Estimated by a model fitted to DFT

Compound & Symmetry & System & Theory & Result \\
\hline
B4 zinc oxide & - & Zn-site Re complexed with the Cr interstitial & ML-hybrid DFT (HSE06) & binding energy (positive if bound) for neutral defects 0.73 eV \\
zinc blende gallium arsenide & #216 & As-on-Ga antisite complexed with the Be interstitial & ML-estimated hybrid DFT (HSE06) & binding energy (positive if bound) for $\mathrm{As_{Ga}}$ (q = 0) + $\mathrm{Be_{i}}$ (q = 0) ⇌ ($\mathrm{As_{Ga}}$–$\mathrm{Be_{i}}$) (q = 0) 1.14 eV \\
Si$_2$N$_2$O (disilicon dinitride oxide) & #36 & Si-site Mg complexed with a vacancy on the Si sublattice & surrogate hybrid DFT (HSE06) & binding energy (positive if bound) for $\mathrm{Mg_{Si}}$ (q = -1) + $\mathrm{V_{Si}}$ (q = +1) ⇌ ($\mathrm{Mg_{Si}}$–$\mathrm{V_{Si}}$) (q = 0) 2.67 eV \\
monoclinic hafnium oxide & #14 & Hf-site Be complexed with the Cu interstitial & estimated hybrid DFT (HSE06) & binding energy (positive if bound) for $\mathrm{Be_{Hf}}$ (q = -2) + $\mathrm{Cu_{i}}$ (q = -1) ⇌ ($\mathrm{Be_{Hf}}$–$\mathrm{Cu_{i}}$) (q = -3) 0.76 eV \\
monoclinic zirconia & - & Zr-site Ge complexed with an O-on-Zr antisite & ML-estimated hybrid DFT (HSE06) & binding energy (positive if bound) for Fermi level at the host's own trapped hole's level 0.43 eV \\
hexagonal germanium dioxide & - & Ge-site Ga complexed with the Ni interstitial & estimated hybrid DFT (HSE06) & binding energy (positive if bound) for Fermi level in the middle of the gap 1.72 eV \\
tetragonal SrTiO3 & I4/mcm & Te on O's site next to Y on Ti's site & surrogate hybrid DFT (HSE06) & binding energy (positive if bound) for $\mathrm{Te_{O}}$ (q = 0) + $\mathrm{Y_{Ti}}$ (q = -1) ⇌ ($\mathrm{Te_{O}}$–$\mathrm{Y_{Ti}}$) (q = -1) -0.04 eV \\
zinc blende cadmium telluride & - & Cd-site B complexed with the Li interstitial & surrogate hybrid DFT (HSE06) & binding energy (positive if bound) for neutral defects -0.2 eV \\
zinc-blende ZnS & F-43m & N on S's site next to P on S's site & ML-estimated hybrid DFT (HSE06) & binding energy (positive if bound) for neutral defects 1.41 eV \\
diamond cubic silicon & #227 & Cr interstitial complexed with the Li interstitial & surrogate hybrid DFT (HSE06) & binding energy (positive if bound) for $\mathrm{Cr_{i}}$ (q = +1) + $\mathrm{Li_{i}}$ (q = +1) ⇌ ($\mathrm{Cr_{i}}$–$\mathrm{Li_{i}}$) (q = +2) -0.17 eV \\
β-silicon carbide & - & C-site Sb complexed with the Be interstitial & surrogate hybrid DFT (HSE06) & binding energy (positive if bound) for Fermi level at the valence band maximum -0.7 eV \\
ZB indium phosphide & - & In-site Ti complexed with a vacancy on the In sublattice & surrogate hybrid DFT (HSE06) & binding energy (positive if bound) for Fermi level at the valence band maximum 0.18 eV \\